Surrogate-model predictions

## zinc-blende GaSb, C on Sb's site next to Ti on Ga's site
estimated HSE06 results
binding energy of the pair in charge state 0: 0.27 eV

## α-Al2O3, O at a site normally held by Al next to the C-on-O substitution
ML-predicted HSE06 results
remark: shallow levels aren't counted
energy of the -5/-6 transition above the valence band top: 7.82 eV

## wurtzite GaN, nearest-neighbor pair of a Nb_Ga substitution and Li on the Ga site
estimated HSE06 results
pair binding energy (Li_Ga(-2) + Nb_Ga(+2) → Li_Ga–Nb_Ga(0)): 2.25 eV

## 3C-SiC, interstitial In atoms carrying total charge 0
ML-predicted HSE06 results
migration enthalpy: 2.12 eV

## SiGe, ordered as zinc blende (the real alloy is random), Be on Ge's site next to Mg on Si's site
surrogate HSE06 results
remark: shallow levels aren't counted
energy of the -2/-3 transition above the valence band top: 1.04 eV

## bulk 2H-WSe2, Ti_W-Zr_W pair
ML-HSE06 results
binding energy of the -2 complex: -0.14 eV

## monoclinic HfO2, substitutional P on the Hf site with Cu substituting for Hf as its nearest neighbour
surrogate HSE06 results
remark: shallow levels aren't counted
thermodynamic charge transition level (0/-1) from the valence band: 1.83 eV

## diamond-cubic Ge (Fd-3m), nearest-neighbor pair of a F atom at an interstitial site and N replacing a Ge atom
ML-HSE06 results
E_B (neutral): 1.43 eV

## bixbyite Sc2O3, Al_Sc-Ga_Sc pair
estimated HSE06 results
binding energy associated with Al_Sc(0) + Ga_Sc(-2) → Al_Sc–Ga_Sc(-2): 0.3 eV

## β-Si3N4, single N vacancy adjacent to a single Mn interstitial
surrogate HSE06 results
remark: shallow levels aren't counted
transition level above valence band (+3/+2): 0.26 eV

## Hf0.5Zr0.5O2 in hafnia's polar orthorhombic form, with Hf and Zr in alternate (001) planes, complex of silver at a zirconium site and carbon at an oxygen site
ML-predicted HSE06 results
pair binding energy for a Fermi level at mid-gap: 3.71 eV

## α-quartz SiO2, nearest-neighbour configuration of F substituting for O and an interstitial Li atom
surrogate HSE06 results
binding energy in the neutral charge state: 4.28 eV

## rock-salt MgO, first-neighbour pair formed by Sc substituting for Mg and La occupying one Mg site
estimated HSE06 results
binding energy (positive if they attract) (Fermi level at the conduction band's bottom): 0.62 eV

## YF3 (Pnma), diffusing Ge interstitials in the 0 charge state, orthorhombic
ML-predicted r2SCAN results
kinetic barrier to long-range diffusion: 0.75 eV

## silicon, interstitial Li atom with an extra Fe atom between lattice sites as its nearest neighbour
estimated HSE06 results
binding energy for E_F pinned at mid-gap: 0.01 eV

## ZnO (P63mc), Zr migration by the vacancy mechanism, wurtzite, on Zn's site, paired with a vacancy of Zn, charge 0
ML-estimated r2SCAN results
migration barrier: 1.49 eV